Machine-learning estimates, not calculations

| compound | functional | remark | interfacial work of separation [J/m2] |
|---|---|---|---|
| film of Rb2S(110) on PbTe(100) | ML-r2SCAN+rVV10 | - | 0.58 |
| film of Ag(111) on VRh3(110) | ML-r2SCAN+rVV10 | - | 2.73 |
| film of LaPt2(100) on MoN(10-10) | ML-r2SCAN+rVV10 | - | 2.87 |
| Pt(111)/B-terminated Ta2B(001) interface | ML-r2SCAN+rVV10 | this method has passed no lab check, and failed one on pairs that react | 4.8 |
| film of LiF(100) on AuBr(001) | ML-r2SCAN+rVV10 | - | 0.19 |
| film of LuMg(110) on Cu6Sn5(001) | ML-r2SCAN+rVV10 | - | 2.62 |
| I4/m Ti4O5(001) on Fd-3m TiW(110) [bcc (110)] | ML-r2SCAN+rVV10 | - | 3.15 |
| film of CoPt(001) on AgAlTe2(101) | ML-r2SCAN+rVV10 | this method failed a lab check: work of separation | 2.35 |
| Fd-3m SrPd2(111) on P4/mbm Hf3Ge2(110) | ML-r2SCAN+rVV10 | - | 2.9 |
| film of VN(100) on Y2BiO2(103) | ML-r2SCAN+rVV10 | - | 1.29 |
| film of SrRuO3(010) on HoHg(100) | ML-r2SCAN+rVV10 | - | 5.08 |
| film of Lu2Sn2O7(110) on GdAlO3(001) | ML-r2SCAN+rVV10 | - | 1.5 |